Similarly, the ML-estimated relative permittivity of Sr4PrB3O10 (Cm) is 10.6.
A: Na2Zn4La4O11 has an ML-estimated fundamental gap of 3.30 electron-volts.